Surrogate-model predictions

1. orthorhombic V2C (010)/D8m W5Si3 (110) stack: estimated r2SCAN+rVV10 interface separation energy 5.2 J m⁻²